Within ML-r2SCAN+U+rVV10, cesium cadmium zirconium iodide (Cs₂CdZrI₆) [#225] is found to have a m_e* of 1.0 m₀.

BaZn2O3 [Cmc21] was studied in ML-HSE06 with spin-orbit coupling where it matters, over all directions, where its m_e* equals 0.3 m₀.

Within ML-r2SCAN+rVV10, C₂₂H₁₈Cu₄I₄Bi₄S₂ [#2] is found to have a m_e* of 1.9 m₀.

Within ML-r2SCAN, CeCu₂O₂Se₂Y [#99] is found to have a m_e* of 0.9 m₀.

As₈AuBa₇BiSn₄ [#4] was studied in ML-r2SCAN+rVV10, where its m_e* equals 0.7 m₀.

Within ML-r2SCAN, ordered Ta₀.₇₅Nb₀.₂₅SbO₄ [#7] is found to have a m_e* of 2.0 m₀.

Within ML-r2SCAN+rVV10, strontium aluminum antimonide (SrAlSb₂) [#15] is found to have a m_e* of 0.4 m₀.

Within ML-r2SCAN+rVV10, cesium uranium selenide (Cs₄USe₄) [#121] is found to have a m_e* of 9 m₀.

Within ML-r2SCAN+rVV10, ZnIn2Se2Te2 [Cmc21] is found to have a m_e* of 0.14 m₀.

sodium beryllium plutonium oxide (Na₂Be₃PuO₆) [#12] was studied in ML-r2SCAN, where its m_e* equals 16 m₀.

Within ML-r2SCAN+rVV10, CsRb2CdBr5 [R-3m] is found to have a m_e* of 0.5 m₀.

Within ML-r2SCAN, Na2Be2TlCdH9 [P-42m] is found to have a m_e* of 0.6 m₀.

Pb₂SnTe₄Zn [#166] was studied in ML-r2SCAN, where its m_e* equals 0.23 m₀.

Within ML-r2SCAN, Na10CaZr2O10 [Pc] is found to have a m_e* of 0.5 m₀.

Within ML-r2SCAN, calcium silver aluminum fluoride (CaAgAlF₆) [#163] is found to have a m_e* of 0.6 m₀.

Within ML-r2SCAN, La2OTe2 [Pnma] is found to have a m_e* of 0.6 m₀.